Approximate values from a learned model for known or invented materials:

ML-r2SCAN+rVV10 run on Rb4Zr4Ag4Se9S3 (space group P3m1) finished: formation energy = -1.29 eV atom⁻¹
ML-DFT-r2SCAN run on Al7Gd8O24Si(02-3) surface (space group P-1) finished: ionization energy = 3.42 eV